1. Ag₃Sb/InAlP₂(001) Schottky junction: ML-r²SCAN with HSE06 band edges (remark: this method failed a lab check) barrier height ΦBn 1.4 eV
2. Li₁₀Zn₄O₉ [P4₂/nmc]: ML-DFT (r2SCAN) isotopically pure average lattice thermal conductivity at 300 K (r2SCAN, BTE) 6 W/mK
3. CoNiGa(0001) surface [P6₃/mmc]: ML-DFT (r2SCAN) surface energy per unit area 1.7 J/m^2
4. CdNiFeF₆ [P4₂nm], calculated at 300 K: ML-r²SCAN+U κ_lat without phonon-isotope scattering 4 W/mK